Q: What does ML-r2SCAN with HSE06 band edges give for the point defect Al_P in CdGeAsP (I212121) (in the growth limit that most favours this defect) (remark: further charges may be stable)?
A: The formation energy with Fermi level in mid gap is 2.27 eV.

Q: What does ML-r2SCAN with HSE06 band edges give for As on Zn's site in Zn2CoAs6O12 (P1) (in the growth that favours it most) (remark: further charges may be stable)?
A: The formation energy with Fermi level in mid gap is 1.56 eV.

Task: estimate the ML-r2SCAN with HSE06 band edges result for the point defect O_i in CdSnO3 (R-3) (in the growth limit that most favours this defect) (remark: further charges may be stable).
Answer: formation energy with Fermi level in mid gap 2.98 eV

Q: What does ML-r2SCAN with HSE06 band edges give for Eu on Hg's site in Ca3HgSe4 (I-42m) (in the growth that favours it most) (remark: further charges may be stable)?
A: The formation energy with Fermi level in mid gap is 0.82 eV.

Task: estimate the ML model of the study of a defect (r2SCAN, against HSE06's band edges, with one trapped carrier's self-interaction removed) result for the point defect Pb_Tl in FrTlF4 (Pbcm) (remark: further charges may be stable).
Answer: defect's formation energy in mid-gap, under the growth that favours it -0.73 eV

Task: estimate the ML-r2SCAN+rVV10 with HSE06 band edges result for the point defect Ho_Er in CsErCdTe3 (Cmcm) (in the growth limit that most favours this defect) (remark: further charges may be stable).
Answer: formation energy with Fermi level in mid gap -0.04 eV

Task: estimate the ML-r2SCAN+rVV10 with HSE06 band edges result for Ta on La's site in KLaTe2 (R-3m) (in the growth that favours it most) (remark: further charges may be stable).
Answer: formation energy with Fermi level in mid gap 1.36 eV

Q: What does ML-r2SCAN with HSE06 band edges give for the point defect O_As in BeMgGe2As4 (I-4) (in the growth limit that most favours this defect) (remark: further charges may be stable)?
A: The formation energy with Fermi level in mid gap is 3.34 eV.

Q: What does ML-r2SCAN+rVV10 with HSE06 band edges give for the point defect Nd_Bi in Bi2O2(SeO3) (Aem2) (in the growth limit that most favours this defect) (remark: further charges may be stable)?
A: The formation energy with Fermi level in mid gap is 0.10 eV.

Task: estimate the ML-r2SCAN+rVV10 with HSE06 band edges result for the point defect Te_Zn in MgZnTe2 (R3m) (in the growth limit that most favours this defect) (remark: further charges may be stable).
Answer: formation energy with Fermi level in mid gap 1.71 eV

Task: estimate the ML model of the study of a defect (r2SCAN, against HSE06's band edges) result for the point defect Li_i in C8H18N8O4S2 (P21/c) (remark: further charges may be stable).
Answer: defect's formation energy in mid-gap, under the growth that favours it 1.34 eV

Q: What does ML-r2SCAN with HSE06 band edges give for the point defect V_S in Cu2BeGeS4 (I-42m) (in the growth limit that most favours this defect) (remark: further charges may be stable)?
A: The formation energy with Fermi level in mid gap is 1.33 eV.

Task: estimate the ML-r2SCAN+rVV10 with HSE06 band edges result for the point defect Sb_Se in Ag2CdSiTeSe3 (Cm) (in the growth limit that most favours this defect) (remark: further charges may be stable).
Answer: formation energy with Fermi level in mid gap 1.14 eV

Q: What does ML-r2SCAN+rVV10 with HSE06 band edges give for the point defect Ge_Bi in BaMg2Bi2 (P-3m1) (in the growth limit that most favours this defect) (remark: further charges may be stable)?
A: The formation energy with Fermi level in mid gap is 0.34 eV.

Q: What does an ML model of the study of a defect (r2SCAN+rVV10, against HSE06's band edges) give for the point defect Al_Sn in MgBeSn2As4 (I-4) (remark: further charges may be stable)?
A: The defect's formation energy in mid-gap, under the growth that favours it is 0.18 eV.

Q: What does ML-r2SCAN with HSE06 band edges give for the point defect N_O in K3CaScZn2P2O11 (P-1) (in the growth limit that most favours this defect) (remark: further charges may be stable)?
A: The formation energy with Fermi level in mid gap is 1.90 eV.